Estimates, from a fitted model

Each compound, then its ML-estimated rigidity [GPa]
NbIn<sub>2</sub>SbO<sub>8</sub> 74
Al0.06Sr0.94In 18.1
Ca<sub>2</sub>ZrSiO<sub>6</sub> 99
CoTa<sub>2</sub>Cl<sub>12</sub> (I-42d, #122) 8.3
EuMnGe 36.0
platinum mononitride (Fm-3m, #225) 83
HoLi 13.3
K<sub>4</sub>Li<sub>3</sub>Hg<sub>2</sub>I<sub>11</sub> 5.4
ZrZnPd<sub>2</sub>Sb<sub>2</sub> (F-43m, #216) 38.2
Hf<sub>0.92</sub>Ta<sub>0.08</sub>C<sub>0.967</sub> 196
Ca<sub>3</sub>Ti<sub>2</sub> 14.7
WNbV 67
Mn<sub>0.9</sub>Ni<sub>0.1</sub> 73
Rb<sub>0.46</sub>Cs<sub>1.54</sub>RhC<sub>2</sub> 12.7
NbAsMn 76
Ge<sub>0.57</sub>Pt<sub>3.43</sub> 54